Compound & Space group & System & Method & Remark & Result \\
\hline
Tl$_3$Y$_2$PuS$_6$ & C2/m, #12 & - & ML-r2SCAN+rVV10 & - & electron effective mass m* 13.4 mₑ \\
Fm-3m Pt(110) on Fm-3m PbS(100) & - & - & ML-r2SCAN+rVV10 & this method failed a lab check & work of separation 2.14 J/m2 \\
CoSn$_2$As$_3$(PO$_4$)$_6$ & P1, #1 & - & ML-r2SCAN+U & - & ΔE$_f$ -1.99 eV per atom \\
Cr in the Pd matrix (T = 900 K) & - & - & ML-r²SCAN & - & free energy of grain boundary segregation -0.05 eV \\
Nb$_8$Re$_2$O$_7$ & P4/mmm, #123 & neutral V$_\text{O}$, O-rich regime & ML-r²SCAN & - & formation enthalpy 4.57 eV \\
Zr & P63/mmc & (10-10) surface & ML-r²SCAN & - & surface energy 1.82 J/m2 \\
Ba11LiIn9Te10S14 & R3m & Te on Li's site, in the growth that favours it most & ML-r2SCAN+rVV10 with HSE06 band edges & further charges may be stable & formation energy (E$_F$ = E$_g$/2) 1.30 eV \\
Y$_2$Zr$_3$Ta$_2$C$_6$ (001) & Pmmm, #47 & - & ML-r²SCAN & - & surface energy 1.61 J/m2 \\
La$_3$SbO$_6$ & Cmc2$_1$, #36 & Sb$_\text{La}$ & ML-r2SCAN+rVV10 with HSE06 band edges & further charges may be stable & (1+/0) CTL above the VBM 0.94 eV \\
K4Rb2Be3O6 & F-43m & - & ML-r²SCAN & - & hole mass 11.2 mₑ \\
stack of two ZrVS$_4$ monolayers & - & - & ML-r2SCAN+rVV10 & this method failed a lab check & work of separation 0.318 J/m2 \\
rhombohedral BaLa2Mg2ZnB15 & R3 & - & ML-r²SCAN & - & incompressibility 132 GPa \\